A fitted model's guesses for known or invented materials (not simulated directly).

rubidium hypophosphite (Pnma, #62) by ML-r2SCAN meta-GGA (remark: without LO-TO splitting) → top optical phonon 2358 cm-1
Ag3Cu9Sb4 (R-3m, #166) by ML-r2SCAN meta-GGA (remark: without LO-TO splitting) → top optical phonon 211 cm-1
RbIn2Te3 (Cmcm) by ML-r2SCAN+rVV10 (remark: without LO-TO splitting) → top optical phonon 197 cm-1
Nb8SmLa14Rb7O46 (P3, #143) by ML-r2SCAN meta-GGA (remark: without LO-TO splitting) → top optical phonon 788 cm-1
PoSeS (P31m, #157) by ML-r2SCAN+rVV10 (remark: without LO-TO splitting) → top optical phonon 264 cm-1
BaLi2P2O7 (R3, #146) by ML-r2SCAN meta-GGA (remark: without LO-TO splitting) → top optical phonon 1139 cm-1
Al3ZnAs3S (Pmn21, #31) by ML-HSEsol (remark: without LO-TO splitting) → top optical phonon 428 cm-1
ordered Sn0.25Ge0.5Si0.25 (I-42d, #122) by ML-r2SCAN meta-GGA (remark: without LO-TO splitting) → top optical phonon 392 cm-1
GaCuScTi (F-43m, #216) by ML-r2SCAN meta-GGA (remark: without LO-TO splitting) → top optical phonon 251 cm-1
Pd3Fr2Se4 (Fmmm, #69) by ML-r2SCAN+rVV10 (remark: without LO-TO splitting) → top optical phonon 252 cm-1
TiRh2Te4 (C2/m, #12) by ML-r2SCAN+rVV10 (remark: without LO-TO splitting) → top optical phonon 222 cm-1
Cd3HgSe4 (P-43m) by ML-r2SCAN+rVV10 (remark: without LO-TO splitting) → top optical phonon 183 cm-1